At the ML-r2SCAN+rVV10 level, amorphous P0.59Mg0.41O1.885 (remark: a learned potential made the glass) shows a formation energy of -2.7 eV/atom.
According to ML-r2SCAN+D3, amorphous Ga15As34S30Se21 (remark: a learned potential made the glass) has a formation energy of -0.2 eV/atom.